Machine-learning estimates, not calculations

| Crystal | Space group | System | Theory | Remark | (+1/+3) transition level above the valence band [eV] |
|---|---|---|---|---|---|
| α-Al₂O₃ | R-3c | (P_O–La_Al) defect complex | ML-estimated HSE06 hybrid DFT | shallow levels aren't counted | 2.32 |